Calculated results with some random noise added

At the approximate HSE06 hybrid DFT level, a vacancy on the Ga sublattice neighboring an Al dopant on a Ga site in monoclinic gallium sesquioxide (remark: Al_Ga–v_Ga(+1) can rearrange into a lower defect; Al_Ga–v_Ga can rearrange into a lower defect) shows a (+1/0) defect level above the top of the valence band of 1.02 eV.